Note: every value here is a machine-learned estimate of the named method's result; none was calculated or measured. Some random noise has been added.

The ML-HSE06 E_b (neutral defects, positive = bound) for the Mn–Cu complex (Mn_{Ge}–Cu_{i}) in α-quartz GeO2 is 4.0 eV.
Evaluating the binding energy E_b (> 0 is attractive) for neutral pair from neutral constituents for S on N's site next to Ti on Si's site in beta-Si3N4 (P63/m) with ML-HSE06 gives 1.2 eV.
In this work, the association energy for neutral pair from neutral constituents (positive means attraction) for a nearest-neighbor V_O–S_O pair in alpha-quartz O₂Si at the ML-HSE06 level is 0.1 eV.
Applied to the complex formed by a Mn atom occupying a Zn lattice site and a Pd atom occupying a Zn lattice site (Mn$_{Zn}$–Pd$_{Zn}$) in zinc selenide (ZnSe), ML-HSE06 gives the binding energy E$_{b}$ for neutral defects (isolated defects minus complex) as 1.3 eV.
ML-HSE06 predicts the pairing energy for neutral pair from neutral constituents (positive means attraction) for a pair made of the lithium interstitial and hydrogen replacing oxygen in monoclinic zirconium dioxide (#14) to be 2.3 eV.
